Source of all values: a machine-learned model estimating the named method's output, not calculations or measurements. Some random noise has been added.

According to ML-r²SCAN, the work of separation (relaxed, with the impurity staying on whichever surface gives the lower energy) for the Sn(100)/Ni<sub>2</sub>B(101) (CuAl2 structure) interface after the addition of Cl at 8.8 atoms per nm² (remark: not checked against measurements) equals 0.4 J/m2.
The table lists the ML-HSE06 overall binding energy for a single CAl3V defect in α-Ge (remark: all defects neutral) as 1.6 eV.
Note that the ML-r²SCAN best-site segregation energy for a single Zn interstitial located at the Si(100)/Ga<sub>0.7</sub>La<sub>0.3</sub>O<sub>1.5</sub> boundary (remark: an idealized interface; a learned potential made the glass) is -2.64 eV.
This section concerns the interface between Cr(110) and CaF<sub>2</sub>(111) (fluorite structure) containing 5.9e14 atoms/cm² of H (remark: this method failed a lab check: a work of adhesion's change between two substrates), whose impurity-modified work of separation in ML-r2SCAN+rVV10 is 0.6 J/m2.
